Estimates from a network trained on simulations (not first-principles results).

When Bi migration by the interstitial mechanism in Ag2Sn2Bi [P4/mbm] (charge: 2, path: the easiest) is calculated with ML-HSE06 on a learned potential's paths, the migration barrier is 0.20 eV.

When La<sub>4</sub>Bi<sub>2</sub>Te<sub>3</sub> (lanthanum bismuth telluride) [P-3m1] is calculated with ML-r2SCANh, the electronic permittivity is 10.0.